Estimated by a model fitted to DFT

surrogate DFT-HSE06 gives K on Si's site next to Zn on Hf's site in HfSiO4 [I41/amd] (remark: shallow levels aren't counted) a (0/-) thermodynamic transition level above the valence band edge of 1.26 eV.
ML-predicted DFT-HSE06 predicts that the complex formed by a Be interstitial and In-site P (Be_i–P_In) in InGaZnO4 [P2/m, #10] (ordered alloy structure) (remark: shallow levels aren't counted) has a (4+/2+) thermodynamic transition level above the valence band edge of 1.92 eV.
estimated DFT-HSE06 gives the complex formed by a Li interstitial and Sr-site W (Li_i–W_Sr) in antiferrodistortive SrTiO3 (remark: shallow levels aren't counted) a (5+/4+) thermodynamic transition level above the valence band edge of 1.87 eV.
ML-estimated DFT-HSE06 gives the complex formed by a K interstitial and a Be interstitial (K_i–Be_i) in c-Si an E_bind (> 0 is attractive) for neutral defects of 0.44 eV.
ML-DFT-r2SCAN gives La migration by the vacancy mechanism in NiSi2 [Fm-3m] (fluorite-type, on Si's site, paired with a vacancy of Si) a migration barrier of 2.06 eV.
ML-predicted DFT-HSE06 gives the complex formed by a Ni interstitial and Zn-site Mg (Ni_i–Mg_Zn) in zinc blende ZnTe an E_bind (> 0 is attractive) for neutral defects of 0.16 eV.
ML-estimated DFT-HSE06 predicts that the complex formed by B-site Zr and B-site C (Zr_B–C_B) in BN [F-43m, #216] (remark: shallow levels aren't counted) has a (+/0) thermodynamic transition level above the valence band edge of 4.02 eV.
estimated DFT-HSE06 gives the complex formed by Mo-site Ti and Mo-site Ta (Ti_Mo–Ta_Mo) in 2H-MoS2 [P63/mmc, #194] (remark: shallow levels aren't counted) a (-/2-) thermodynamic transition level below the conduction band edge of 0.83 eV.
surrogate DFT-HSE06 predicts that the complex formed by an Al vacancy defect and Al-site Mo (Vac_Al–Mo_Al) in wurtzite AlN [P63mc, #186] has an E_bind (> 0 is attractive) for neutral defects of 3.89 eV.
surrogate DFT-HSE06 gives the complex formed by a Co interstitial and O-site F (Co_i–F_O) in rutile SnO2 [P42/mnm, #136] (remark: shallow levels aren't counted) a (4+/3+) thermodynamic transition level above the valence band edge of 0.19 eV.
ML-predicted DFT-HSE06 gives the complex formed by Al-site Li and Al-site In (Li_Al–In_Al) in sapphire (Al2O3) an E_bind (> 0 is attractive) for neutral defects of 0.31 eV.
estimated DFT-HSE06 predicts that the complex formed by a native Zn interstitial and a H interstitial (Zn_i–H_i) in wurtzite ZnO [P63mc, #186] (remark: shallow levels aren't counted) has a (3+/+) thermodynamic transition level above the valence band edge of 2.21 eV.